Estimates for ideal, clean interfaces

compound; theory; remark; work of separation [J/m^2]
BaF₂(111)/HfS₂(0001); ML-estimated r²SCAN+rVV10; -; 0.2
Mo₅Si₃(100)/ScSi(001); ML-estimated r²SCAN+rVV10; -; 3.1
LaCd(100)/ZrIr₃(111); ML-estimated r²SCAN+rVV10; -; 3.4
TiRu(100)/ZrS(001); ML-estimated r²SCAN+rVV10; -; 2.3
SrNbO₃(010)/Si₃Ge(110) [diamond structure (100)]; ML-estimated r²SCAN+rVV10; this method failed a lab check: work of separation; 2.1
Ag₂BaSnSe₄(001)/GdNbO₄(010); ML-estimated r²SCAN+rVV10; -; 0.5
In(101)/SrF₂(110); ML-estimated r²SCAN+rVV10; this method failed a lab check: work of separation; 0.4
AlO₂H(100)/MgCl₂(0001); ML-estimated r²SCAN+rVV10; -; 0.2
P6/mmm ScB2(11-20) on Pm-3m VRh3(100); ML-estimated r²SCAN+rVV10; -; 4.6
Cr₂AlC(0001)/CaCd₂As₂(0001); ML-estimated r²SCAN+rVV10; this method failed a lab check: work of separation; 2.5
TmTl(110)/YNi₂(100); ML-estimated r²SCAN+rVV10; -; 2.6
HfTe₂(0001)/CeO₂(111); ML-estimated r²SCAN+rVV10; this method failed a lab check: work of separation; 0.5